Formula  Symmetry  Theory  Formation energy [eV per atom]
tetragonal TaLi9  P4/mnc  ML-r²SCAN  0.09